{"formula": "AuSnAs", "sg": "R-3", "xc": "ML-HSE06+D3", "density [g/cm³]": 10}
{"formula": "Sc2MoWN6", "sg": "R3", "xc": "ML-r2SCAN shifted to the HSE06 gap", "refractive index at 589 nm": 4.0}